Task: estimate the ML-r2SCAN with HSE06 band edges result for Cl on O's site in MgThO3 (Pnma) (in the growth that favours it most) (remark: further charges may be stable).
Answer: formation energy with Fermi level in mid gap 1.23 eV

Task: estimate the ML-r2SCAN with HSE06 band edges result for a tin-on-ytterbium antisite (Sn(Yb)) in ytterbium stannate (#227) (in the growth that favours it most) (remark: further charges may be stable).
Answer: formation energy with Fermi level in mid gap 1.00 eV

Q: What does ML-r2SCAN+rVV10 with HSE06 band edges give for palladium incorporated on the aluminum sublattice (Pd(Al)) in SnAl4Se7 (#7) (in the growth that favours it most) (remark: further charges may be stable)?
A: The formation energy with Fermi level in mid gap is 1.53 eV.

Q: What does ML-r2SCAN with HSE06 band edges give for a lithium vacancy (V(Li)) in ordered LiHf0.75Ti0.25BiO4 (#15) (in the growth that favours it most) (remark: further charges may be stable)?
A: The formation energy with Fermi level in mid gap is 0.40 eV.

Q: What does an ML model of the study of a defect (r2SCAN, against HSE06's band edges) give for interstitial Cl in MgTa2N3 (P63/mcm) (remark: further charges may be stable)?
A: The defect's formation energy in mid-gap, under the growth that favours it is 8.53 eV.

Q: What does ML-r2SCAN with HSE06 band edges give for a vanadium substitutional in silicon (#227) (in the growth that favours it most) (remark: further charges may be stable)?
A: The formation energy with Fermi level in mid gap is 3.31 eV.

Q: What does ML-r2SCAN with HSE06 band edges give for interstitial Br in HoAsO4 (I41/amd) (in the growth that favours it most) (remark: further charges may be stable)?
A: The formation energy with Fermi level in mid gap is 5.33 eV.

Task: estimate the ML-r2SCAN with HSE06 band edges result for Ir on P's site in AlSiP3 (Pnma) (in the growth that favours it most) (remark: further charges may be stable).
Answer: formation energy with Fermi level in mid gap 2.66 eV